These notes report only estimates from a machine-learned model of what the named methods would give, not calculations or measurements. Some random noise has been added.

What does estimated r2SCAN+rVV10 give for the film-substrate work of separation (including relaxation, with the impurity remaining on the surface where it is more stable) of Pt3Sn(111) on rock salt-type TiC(001) with 2.9 B atoms per square nanometre where the two meet (remark: this method has passed no lab check, and failed one on pairs that react)? 2.5 J/m².
The short answer is that the estimated r2SCAN bulk-to-interface segregation energy for Te on the Si sublattice at the interface between RhO2 and Si(110) (remark: an idealized interface) is about -3.5 eV.
At the estimated HSE06 level, the association energy (energy released on pairing, with all species neutral) for the Mn_i defect and a substitutional H atom in adjacent positions in the Si (Fd-3m) lattice is 3.0 eV.
Our estimated HSE06 estimate of the neutral-pair binding energy for substitutional Te in the first coordination shell of the Nb_i defect in Ge is 0.88 eV.
When the Au(111)/Sr-ended cubic perovskite-type SrVO3(001) interface with 3.4 atoms of Zr per square nanometre (remark: not checked against measurements) is treated with estimated r2SCAN, the work of separation (relaxed, with the impurity staying on whichever surface gives the lower energy) is 1.05 J/m2.
According to estimated r2SCAN+rVV10, the interfacial work of separation (both surfaces relaxed, impurity retained by the one that binds it more strongly) for the RuAl(110)-on-ReB2(11-20) (rhenium diboride structure) interface carrying 8.0 Zr atoms per square nanometre (remark: this method has passed no lab check, and failed one on pairs that react) equals 3.58 J/m².
